Estimated by a model fitted to DFT

{"formula": "P-3m1 SrZn2As2(10-11) on Ibam Ba2ZnAs2(110)", "xc": "ML-r2SCAN+rVV10", "work of separation [J/m²]": 0.64}
{"formula": "Fm-3m Pd(100)/Fm-3m CoSi2(111) stack", "xc": "ML-r2SCAN+rVV10", "work of separation [J/m²]": 4.13}
{"formula": "P2/c InTaO4(110) on F-43m TiPtGe(110)", "xc": "ML-r2SCAN+rVV10", "work of separation [J/m²]": 2.11}
{"formula": "Pm-3m ScAl3(111) on Fm-3m PbS(100)", "xc": "ML-r2SCAN+rVV10", "remark": "this method failed a lab check: work of separation", "work of separation [J/m²]": 1.23}
{"formula": "P63/mmc Ta2AlC(0001)/P6/mmm FeSn(0001) stack", "xc": "ML-r2SCAN+rVV10", "work of separation [J/m²]": 4.78}
{"formula": "Pm-3m ZrRh3(110)/Fd-3m ZnAl2O4(100) stack", "xc": "ML-r2SCAN+rVV10", "remark": "this method failed a lab check: work of separation", "work of separation [J/m²]": 3.31}
{"formula": "R3c BiFeO3(11-20)/I-42m Cu2WS4(001) stack", "xc": "ML-r2SCAN+rVV10", "work of separation [J/m²]": 0.4}
{"formula": "Fd-3m YRh2(110) on Fm-3m ScB12(100)", "xc": "ML-r2SCAN+rVV10", "work of separation [J/m²]": 3.99}
{"formula": "Fd-3m YRh2(110)/I4/mmm TiAl3(112) stack", "xc": "ML-r2SCAN+rVV10", "work of separation [J/m²]": 3.88}
{"formula": "Cmcm TiSi2(010)/I4/mcm Cr5B3(001) stack", "xc": "ML-r2SCAN+rVV10", "work of separation [J/m²]": 5.9}
{"formula": "Pm-3m CsAu(110)/Fm-3m SrS(100) stack", "xc": "ML-r2SCAN+rVV10", "work of separation [J/m²]": 0.39}
{"formula": "Pnma Ni2Si(001)/C2/c Ta2O5(100) stack", "xc": "ML-r2SCAN+rVV10", "remark": "this method failed a lab check: work of separation", "work of separation [J/m²]": 1.24}
{"formula": "P4/mmm CoPt(101)/Pnma MoGe2(001) stack", "xc": "ML-r2SCAN+rVV10", "work of separation [J/m²]": 3.42}
{"formula": "Pm-3m VIr3(111) on P4/mmm FeNi(100)", "xc": "ML-r2SCAN+rVV10", "work of separation [J/m²]": 4.48}
{"formula": "Cmcm V2B3(111)/Fm-3m InTe(100) stack", "xc": "ML-r2SCAN+rVV10", "work of separation [J/m²]": 1.39}
{"formula": "P4/mmm TiAl(110)/F-43m TiNiSn(110) stack", "xc": "ML-r2SCAN+rVV10", "remark": "this method failed a lab check: work of separation", "work of separation [J/m²]": 3.07}